Estimates, from a fitted model

For each compound: ML-estimated bandgap [electron volts]; ML-estimated melting point [kelvin]
Cd<sub>3</sub>AsS<sub>4</sub>Cl (P6<sub>3</sub>mc, #186) | 2.59, 1000
Fe<sub>2</sub>Se<sub>3</sub> | 0.76, 1000
Cd<sub>2</sub>VN<sub>3</sub> (P6<sub>3</sub>mc, #186) | 1.74, 1500
Ca<sub>3</sub>Ho<sub>2</sub>P<sub>4</sub>O<sub>16</sub> | 7.33, 1700
HfZnF<sub>6</sub> | 8.65, 1100
CsTaP₀.₉₆As₀.₀₄S₆ | 2.25, 1100
OsNa<sub>2</sub>Cl<sub>6</sub> | 1.89, 630
Gd<sub>0.94</sub>Dy<sub>0.06</sub>H<sub>2</sub>NO<sub>5</sub> | 4.88, 870